Neural-network predictions for possibly hypothetical materials (not simulated directly):

* LiF(001)–Rh(111) interface: ML-r2SCAN+rVV10 with HSE06 band edges Schottky barrier Φ_n 6.52 eV
* baddeleyite-type HfO₂(−111)–Cd(0001) interface: ML-r2SCAN+rVV10 with HSE06 band edges Schottky barrier Φ_n 1.50 eV
* BaO-terminated BaZrO₃(001)–Mo(110) interface: ML-r2SCAN+rVV10 with HSE06 band edges Schottky barrier Φ_n 1.01 eV
* LaOBr(001)–RuAl(110) interface: ML-r2SCAN+rVV10 with HSE06 band edges Schottky barrier Φ_n 1.47 eV
* CdF₂(110)–Bi(0001) interface: ML-r2SCAN+rVV10 with HSE06 band edges Schottky barrier Φ_n 1.04 eV
* WO₃(−101)–Re(0001) interface: ML-r2SCAN+rVV10 with HSE06 band edges Schottky barrier Φ_n 0.04 eV
* KBr(001)–Sb(0001) interface: ML-r2SCAN+rVV10 with HSE06 band edges Schottky barrier Φ_n 3.12 eV
* Sr-terminated SrZrO₃(101)–Zn(0001) interface: ML-r2SCAN+rVV10 with HSE06 band edges Schottky barrier Φ_n 1.76 eV
* CuAlO₂(01−12)–Ni(001) interface: ML-r2SCAN+rVV10 with HSE06 band edges Schottky barrier Φ_n 1.86 eV
* BaO-terminated BaSnO₃(001)–Ir(111) interface: ML-r2SCAN+rVV10 with HSE06 band edges Schottky barrier Φ_n 0.33 eV
* Ta₂O₅(100)–Au(111) interface: ML-r2SCAN+rVV10 with HSE06 band edges Schottky barrier Φ_n 0.85 eV
* Ta₂O₅(110)–Ru(0001) interface: ML-r2SCAN+rVV10 with HSE06 band edges Schottky barrier Φ_n 1.81 eV
* Ag(001) on ZnGa2O4(001) (spinel structure): ML-r2SCAN+rVV10 with HSE06 band edges Schottky barrier Φ_n 1.02 eV
* Sc₂Si₂O₇(110)–Ir(001) interface: ML-r2SCAN+rVV10 with HSE06 band edges Schottky barrier Φ_n 2.47 eV
* Sr-terminated SrZrO₃(101)–Al(001) interface: ML-r2SCAN+rVV10 with HSE06 band edges Schottky barrier Φ_n 0.88 eV
* Tl(0001) on CaF2(110) (fluorite structure): ML-r2SCAN+rVV10 with HSE06 band edges Schottky barrier Φ_n 3.91 eV
* Na₂O(110)–Pd(111) interface: ML-r2SCAN+rVV10 with HSE06 band edges Schottky barrier Φ_n 1.42 eV
* Y₂Si₂O₇(111)–Ru(0001) interface: ML-r2SCAN+rVV10 with HSE06 band edges Schottky barrier Φ_n 2.48 eV
* Rh(111) on C(110) (diamond structure): ML-r2SCAN+rVV10 with HSE06 band edges Schottky barrier Φ_n 4.16 eV
* ThO₂(110)–Pt(001) interface: ML-r2SCAN+rVV10 with HSE06 band edges Schottky barrier Φ_n 3.63 eV
* Sr-terminated SrZrO₃(010)–Os(0001) interface: ML-r2SCAN+rVV10 with HSE06 band edges Schottky barrier Φ_n 2.12 eV
* ZnTiO₃(10−14)–TiAl(101) interface: ML-r2SCAN+rVV10 with HSE06 band edges Schottky barrier Φ_n 0.94 eV
* Ni(001) on CeO2(110) (fluorite structure): ML-r2SCAN+rVV10 with HSE06 band edges Schottky barrier Φ_n 0.87 eV
* polar orthorhombic hafnia-type HfO₂(110)–TiN(001) interface: ML-r2SCAN+rVV10 with HSE06 band edges Schottky barrier Φ_n 2.04 eV
* MoO₃(100)–Na(110) interface: ML-r2SCAN+rVV10 with HSE06 band edges Schottky barrier Φ_n 0.29 eV
* KCl(110)–Pd(111) interface: ML-r2SCAN+rVV10 with HSE06 band edges Schottky barrier Φ_n 3.06 eV
* β-silicon nitride-type Si₃N₄(0001)–TiN(001) interface: ML-r2SCAN+rVV10 with HSE06 band edges Schottky barrier Φ_n 3.44 eV
* YAlO₃(100)–Os(0001) interface: ML-r2SCAN+rVV10 with HSE06 band edges Schottky barrier Φ_n 3.53 eV
* Pd(001) on Ca-ended CaZrO3(010) (orthorhombic perovskite structure): ML-r2SCAN+rVV10 with HSE06 band edges Schottky barrier Φ_n 2.64 eV
* corundum-type In₂O₃(11−20)–Al₃Sc(111) interface: ML-r2SCAN+rVV10 with HSE06 band edges Schottky barrier Φ_n -0.74 eV
* Ag(001) on YAlO3(010) (orthorhombic perovskite structure): ML-r2SCAN+rVV10 with HSE06 band edges Schottky barrier Φ_n 4.17 eV
* BaO-terminated BaZrO₃(001)–Ag(001) interface: ML-r2SCAN+rVV10 with HSE06 band edges Schottky barrier Φ_n 2.17 eV